Ba2In2Al (C2/m); ML-DFT-r2SCAN; average sound speed v$_{avg}$: 2.1 km s⁻¹
Pt$_3$Bi$_2$S$_2$ (C2/m); ML-DFT-r2SCAN; average sound speed v$_{avg}$: 1.3 km s⁻¹
AlZnPd5Ru5 (Pmma); ML-DFT-r2SCAN; average sound speed v$_{avg}$: 3.2 km s⁻¹
Sr$_4$ReO$_6$ (R$\bar{3}$c); ML-DFT-r2SCAN; average sound speed v$_{avg}$: 3.2 km s⁻¹
Sr$_3$Lu$_4$O$_9$ (C222); ML-DFT-r2SCAN; average sound speed v$_{avg}$: 3.2 km s⁻¹
V$_{10}$H$_{12}$O$_4$S (I4/mcm); ML-r2SCAN+rVV10; average sound speed v$_{avg}$: 4.1 km s⁻¹
ScTa$_3$S$_6$ (P6$_3$/mcm); ML-DFT-r2SCAN; average sound speed v$_{avg}$: 3.5 km s⁻¹
Hf4MoPd3 (P4/mmm); ML-DFT-r2SCAN; average sound speed v$_{avg}$: 2.0 km s⁻¹
Lu$_2$Mg$_2$Zr$_5$Al$_9$In$_4$Au$_4$ (I4/mmm); ML-DFT-r2SCAN; average sound speed v$_{avg}$: 3.1 km s⁻¹
La9Al4 (I4/m); ML-DFT-r2SCAN; average sound speed v$_{avg}$: 2.0 km s⁻¹
BaRh$_4$ (C2/m); ML-DFT-r2SCAN; average sound speed v$_{avg}$: 2.4 km s⁻¹
Sc$_6$BiSb$_3$As$_2$ (C2/m); ML-r2SCAN+rVV10; average sound speed v$_{avg}$: 3.1 km s⁻¹
PdRh$_4$Si$_2$ (R$\bar{3}$m); ML-DFT-r2SCAN; average sound speed v$_{avg}$: 3.2 km s⁻¹
SrZr$_3$CS$_5$ (Pbam); ML-r2SCAN+rVV10; average sound speed v$_{avg}$: 3.3 km s⁻¹
TaVMo2B4 (Amm2); ML-DFT-r2SCAN; average sound speed v$_{avg}$: 5.3 km s⁻¹
Mn3Bi (Cmcm); ML-DFT-r2SCAN; average sound speed v$_{avg}$: 1.9 km s⁻¹